# ML estimates for known or invented materials

According to ML-r2SCAN+rVV10 with HSE06 band edges, F-43m CdSe(110) on P42/mnm MgTa2O6(100) has a valence band offset (CdSe relative to MgTa2O6) of 2.35 eV.

At the ML-r2SCAN+rVV10 with HSE06 band edges level, tetragonal BaHfN2(001) on top of cubic LaAlO3(110) shows a valence band offset (BaHfN2 relative to LaAlO3) of 4.05 eV.

According to ML-r2SCAN+rVV10 with HSE06 band edges, I-42d CuInS2(101) on P-3m1 CaCd2P2(10-11) has a valence band offset (CuInS2 relative to CaCd2P2) of -0.69 eV.

According to ML-r2SCAN+rVV10 with HSE06 band edges, cubic BaSe(100) on top of cubic Rb2SnCl6(100) has a valence band offset (BaSe relative to Rb2SnCl6) of 2.58 eV.

At the ML-r2SCAN+rVV10 with HSE06 band edges level, rhombohedral RbLaS2(10-14) on top of cubic GaAs(100) shows a valence band offset (RbLaS2 relative to GaAs) of -1.99 eV.

At the ML-r2SCAN+rVV10 with HSE06 band edges level, cubic perovskite RbCaF3(100) on top of cubic InAs(111)A shows a valence band offset (RbCaF3 relative to InAs) of -5.34 eV.

At the ML-r2SCAN+rVV10 with HSE06 band edges level, orthorhombic SrGd2O4(001) on top of cubic SrSe(100) (remark: 4f levels left out) shows a valence band offset (SrGd2O4 relative to SrSe) of -1.35 eV.

According to ML-r2SCAN+rVV10 with HSE06 band edges, orthorhombic Pb2OClF(111) on top of monoclinic MnPS3(001) has a valence band offset (Pb2OClF relative to MnPS3) of 0.46 eV.

At the ML-r2SCAN+rVV10 with HSE06 band edges level, rhombohedral GeSb2Te4(0001) on top of hexagonal InGaO3(10-12) shows a valence band offset (GeSb2Te4 relative to InGaO3) of 3.45 eV.

At the ML-r2SCAN+rVV10 with HSE06 band edges level, cubic Li2Se(110) on top of cubic Si(100), lattice match 2 shows a valence band offset (Li2Se relative to Si) of -1.96 eV.

According to ML-r2SCAN+rVV10 with HSE06 band edges, trigonal ZrS2(0001) on top of cubic La2Hf2O7(110) has a valence band offset (ZrS2 relative to La2Hf2O7) of 0.05 eV.

At the ML-r2SCAN+rVV10 with HSE06 band edges level, Pm-3m CsPbF3(110) on Pca21 HfO2(110) shows a valence band offset (CsPbF3 relative to HfO2) of 1.97 eV.

At the ML-r2SCAN+rVV10 with HSE06 band edges level, Pnnm RuP2(101) on P21/c ZrO2(110) shows a valence band offset (RuP2 relative to ZrO2) of 2.97 eV.

At the ML-r2SCAN+rVV10 with HSE06 band edges level, antifluorite Na2Te(110) on top of cubic SrTiO3(110) shows a valence band offset (Na2Te relative to SrTiO3) of 1.80 eV.

According to ML-r2SCAN+rVV10 with HSE06 band edges, Fd-3m Mg2GeO4(110) on P-4m2 CdZnTe2(100) [zincblende (110)] has a valence band offset (Mg2GeO4 relative to CdZnTe2) of -3.00 eV.

At the ML-r2SCAN+rVV10 with HSE06 band edges level, I-42d MgGeP2(001) on P42/nmc HfO2(100) shows a valence band offset (MgGeP2 relative to HfO2) of 3.48 eV.

According to ML-r2SCAN+rVV10 with HSE06 band edges, rhombohedral CsICl2(01-12) on top of rhombohedral MgPSe3(0001) has a valence band offset (CsICl2 relative to MgPSe3) of -0.13 eV.

According to ML-r2SCAN+rVV10 with HSE06 band edges, orthorhombic YF3(010) on top of cubic Li2AgSb(100) has a valence band offset (YF3 relative to Li2AgSb) of -7.25 eV.

At the ML-r2SCAN+rVV10 with HSE06 band edges level, cubic LiCl(100) on top of cubic SrTiO3(100), lattice match 2 shows a valence band offset (LiCl relative to SrTiO3) of -0.20 eV.

At the ML-r2SCAN+rVV10 with HSE06 band edges level, C2/m Al2O3(100) on R-3m LaSb5O12(10-11), fit 2 shows a valence band offset (Al2O3 relative to LaSb5O12) of -0.09 eV.

According to ML-r2SCAN+rVV10 with HSE06 band edges, orthorhombic LaRhO3(110) on top of hexagonal MoSe2(0001) has a valence band offset (LaRhO3 relative to MoSe2) of 0.03 eV.

According to ML-r2SCAN+rVV10 with HSE06 band edges, cubic LiCl(100) on top of trigonal BaMg2P2(0001) has a valence band offset (LiCl relative to BaMg2P2) of -3.71 eV.

According to ML-r2SCAN+rVV10 with HSE06 band edges, tetragonal SnO2(110) on top of orthorhombic Ag2SeO4(001) has a valence band offset (SnO2 relative to Ag2SeO4) of -1.24 eV.

According to ML-r2SCAN+rVV10 with HSE06 band edges, cubic KMgF3(100) on top of tetragonal InGaAs2(001) [zincblende (100)] has a valence band offset (KMgF3 relative to InGaAs2) of -5.22 eV.

At the ML-r2SCAN+rVV10 with HSE06 band edges level, zinc-blende BN(110) on top of orthorhombic CsPbBr3(010) shows a valence band offset (BN relative to CsPbBr3) of -2.03 eV.

At the ML-r2SCAN+rVV10 with HSE06 band edges level, cubic BaSe(100) on top of rhombohedral IrF3(10-14), lattice match 2 shows a valence band offset (BaSe relative to IrF3) of 0.11 eV.

According to ML-r2SCAN+rVV10 with HSE06 band edges, orthorhombic SrHfO3(001) on top of cubic BAs(110) has a valence band offset (SrHfO3 relative to BAs) of -4.26 eV.

At the ML-r2SCAN+rVV10 with HSE06 band edges level, orthorhombic MoO3(100) on top of B3 BeTe(110) shows a valence band offset (MoO3 relative to BeTe) of -2.90 eV.

According to ML-r2SCAN+rVV10 with HSE06 band edges, P63/mmc WSe2(0001) on F-43m ScNiSb(100) has a valence band offset (WSe2 relative to ScNiSb) of -1.02 eV.

According to ML-r2SCAN+rVV10 with HSE06 band edges, monoclinic ScTaO4(010) on top of monoclinic La2SiO5(100) has a valence band offset (ScTaO4 relative to La2SiO5) of -0.31 eV.

According to ML-r2SCAN+rVV10 with HSE06 band edges, orthorhombic Cu2ZnSiS4(110) on top of orthorhombic CaCl2(110), lattice match 2 has a valence band offset (Cu2ZnSiS4 relative to CaCl2) of 3.05 eV.

According to ML-r2SCAN+rVV10 with HSE06 band edges, cubic ThO2(111) on top of monoclinic Zn2V2O7(111) has a valence band offset (ThO2 relative to Zn2V2O7) of 0.41 eV.